Values estimated by a neural network for known or invented materials (not simulated directly).

At the ML-r²SCAN with hybrid band edges level, the amorphous Nb$_{0.9}$Ga$_{0.1}$S$_{2.4}$/Ge insulator-semiconductor interface (remark: a learned potential made the glass; this method failed a lab check) shows a conduction band offset (insulator minus the semiconductor) of 1.23 eV. At the ML-r2SCAN meta-GGA level, the Ce–Si antisite pair in cubic Ce$_4$Si$_3$ [I$\bar{4}$3d, no. 220] (charge: 0) shows a defect formation energy E$_{form}$ of a closely spaced antisite pair of 3.91 eV.